Within ML-r2SCAN meta-GGA, BaMoRu3O8 [P2_1] (T/K = 300) is found to have an upper cut-off frequency enclosing 90% of the integrated spectral thermal conductivity κ(ω) of 185 cm^-1.